# ML estimates

ML-r2SCAN+rVV10 with HSE06 band edges run on single-layer MoS2/TiS2 interface (remark: this method failed a lab check) finished: n-type Schottky barrier height = 1.61 eV